Estimates for ideal, clean interfaces

Cd(0001) on SnO2(110) (rutile structure) by ML-r2SCAN+rVV10 (remark: this method failed a lab check: a work of adhesion's change between two substrates) => interface separation energy 1.1 J/m^2